Calculated results with some random noise added

## monoclinic HfO2 (space group P21/c), Sr on Hf's site next to interstitial Cu
approximate HSE results
binding energy (positive if they attract) (Sr_Hf(-2) + Cu_i(+2) → Sr_Hf–Cu_i(0)): 0.87 eV

## hexagonal gallium mononitride, (F$_{i}$ + H$_{i}$) complex
approximate HSE results
remark: F_i–H_i can rearrange into a lower defect; F_i can rearrange into a lower defect
binding energy (positive if they attract) (Fermi level at mid-gap): 1.39 eV

## 3C-SiC (space group F-43m), C on Si's site next to O on C's site
approximate HSE results
transition level above valence band (+2/+1): 1.78 eV

## sapphire (aluminum(III) oxide), (F$_{O}$ + Vac$_{Al}$) complex
approximate HSE results
remark: the host may rearrange around F_O–v_Al(+1); v_Al can rearrange into a lower defect
binding energy (positive if they attract) (F_O(+1) + v_Al(0) → F_O–v_Al(+1)): 1.36 eV